Values estimated by a neural network for known or invented materials:

Within ML-r²SCAN with HSE06 band edges, interstitial O (O_i) in Bi2O2S (#164) (remark: further charges may be stable) is found to have a (1+/0) thermodynamic transition level above the valence band edge of 0.33 eV.

Cl incorporated on the O sublattice (ClO) in GeO (#19) was studied in ML-HSE06 (remark: further charges may be stable), where its (1+/0) thermodynamic transition level above the valence band edge equals 1.14 eV.